Output of a DFT surrogate for possibly hypothetical materials.

Calculations on Pd3B on diamond(111) with ML-r²SCAN with HSE06 band edges (remark: this method failed a lab check) yield an electron barrier of 4.24 eV.
With ML-HSE06 with spin–orbit coupling, we obtain for the GaAs0.375Sb0.625/AlAs0.375Sb0.625 heterojunction, (001) orientation, at the in-plane lattice constant of InP (remark: this method failed a lab check) an electron barrier from the first layer into the second of 0.31 eV.
Calculations on Ga4In12Se6S9O3 (P1, #1) with ML-r²SCAN+rVV10 yield a shear modulus of 16.4 GPa.
Calculations on gadolinium oxide (GdO) (R-3m, #166) with ML-r²SCAN+rVV10 yield a formation energy of -3.07 eV/atom.